Machine-learning estimates, not calculations

Si atom at an interstitial site carrying total charge 0 in ZrO2 [P42/nmc] (tetragonal) was studied in estimated HSE06, where its migration enthalpy equals 1.31 eV.
W in interstitial configuration, q = +4 in bulk 2H-MoS2 was studied in surrogate HSE06, where its energy barrier for diffusion (excluding formation) equals 1.48 eV.